Estimates, from a fitted model

ML-estimated mean atomic volume [Å³]:
YBaCo3.58Fe0.42O7 13.44
HgBi2O4 17.06
K3GaCl6 28.0
Cr2MnO5 10.02
Cu3Zn7 13.75
Pr2H7C4N5O14 10.77
MgGa4Ni2 intermetallic 14.80
Yb3P2H3Se3O18 12.34
sodium chromium tungsten oxide Na2Cr4W4O25 14.42
MnAg2Te2O6 14.91
ScCu5 13.52
NaCu4Si8H16O28F 10.09
Yb2TlAu intermetallic 25.9
Si2H8C14Se3 13.65
potassium cadmium palladium chloride K2Cd2PdCl8 26.7
PrCuSn3 intermetallic 23.8
Cd7H6BrN3O 15.16
LuH2SNO7 11.53
Ga16B4H8S12I3 20.6
europium barium zinc arsenide Eu0.21Ba0.79Zn2As2 (P-3m1, no. 164) 23.6
ScAg0.6Au0.4 19.48
NaMnC6N3O3 16.28
SrAs2TeO8 (P-1, no. 2) 14.56
PtBi3 intermetallic 27.5
thallium vanadium copper oxide TlV2Cu2O7 13.21
H5AuO2F4 (P21/c, no. 14) 10.27
ytterbium palladium germanide YbPdGe2 18.70
KBa0.9Sr0.1PS4 27.1
yttrium magnesium telluride YMgTe 26.9
CRu3Sc 13.15
aluminum gallium nitride Al0.73Ga0.27N 10.70
TeAs4O7 15.91